Estimates, from a fitted model

For each compound: ML-estimated energy gap [electron volts]; ML-estimated ion-clamped dielectric constant; ML-estimated characteristic Debye temperature [kelvin]; ML-estimated compression modulus [GPa]
orthorhombic La0.96Ce0.04P3O9 (C2221) | 7.86 2.63 398 67
Ba1.4Sr0.6CuO3 | 1.30 5.6 366 100
MgTeSe4 | 1.39 8.8 196 30.4
Al0.88B0.12N | 5.83 4.16 937 214
Cr3.75In11.25Ir2S15 | 1.19 9.2 247 64
LuI2.94Br0.06 | 3.70 4.26 115 15.2
SnH5CI2.32Br0.68N2 | 1.73 3.95 147 10.2
Tl2SnAs2O3S3 | 2.07 5.9 193 29.8